Machine-learning estimates, not calculations

ML-predicted r²SCAN+rVV10 run on P6/mmm YGa2(10-11) on Pnnm FeAs2(010) (remark: this method failed a lab check: work of separation) finished: separation work = 1.61 J/m²
ML-predicted r²SCAN+rVV10 run on Fd-3m LuIr2(111) on P4/mmm CoPt(001) finished: separation work = 4.52 J/m²